Values estimated by a neural network for real and hypothetical materials (not calculations).

With ML-DFT-r2SCAN, we obtain for crystalline Ag₃Ta in contact with a-HfO₂ (remark: a learned potential made the glass) a unrelaxed work of separation of 1.82 J/m².